Estimates, from a fitted model

For each compound: ML-estimated band-gap energy [eV]; ML-estimated bulk modulus K [GPa]; ML-estimated microhardness [gigapascals]; ML-estimated highest zone-center phonon frequency [wavenumbers]
ZnAgAs: 0.43 75 1.84 197
BaCr₆Se₈: 1.04 57 3.26 270
Ga₀.₈₇₈In₀.₁₂₂As₀.₂₄Sb₀.₇₆: 0.60 60 4.20 248
Sr3In2As4: 0.81 46.3 3.14 220
Sr₁.₉Ba₀.₁Pt₃O₈: 1.71 119 7.3 640
Cd₂Cr₂S₅: 1.38 77 3.00 380
K₃MoClO₄: 4.65 24.9 1.29 897
BaBiBrO₂: 3.48 40.0 1.70 530
K₂AgIn₃S₆: 2.28 33.1 1.39 350
KC₆O₃N₃H₄Te (P2₁2₁2₁, no. 19): 2.92 12.3 1.75 2969
Cd₀.₉₅Ga₀.₀₅O: 2.71 143 3.95 396
BaLaTeS₃: 1.98 43.3 2.14 319
RuNBr: 1.58 61 6.8 803
Al₀.₂₁Ga₀.₇₉As: 1.69 75 6.5 365
KFeP₃O₉ (P6̄c2, no. 188): 3.55 52 5.4 1243
Sr3Ir2O5F4 (I4/mmm): 0.92 108 5.9 704
Ag3SCl0.05I0.95: 0.99 44.4 0.52 281
In₁.₄₃Ga₀.₅₇O₃: 3.27 188 10.0 677
Sc₂Se₃: 1.52 56 3.46 284
Cs₂KScF₆: 9.51 34.1 1.50 493
InH₉N₃Br₃: 3.94 18.1 0.76 2762
Ag2Bi2TeS3: 0.58 52 0.66 259
Ir₂Zn₃Se₃ (R3̄, no. 148): 1.04 102 2.96 253
KSb₅PbO₉: 2.67 31.3 2.65 710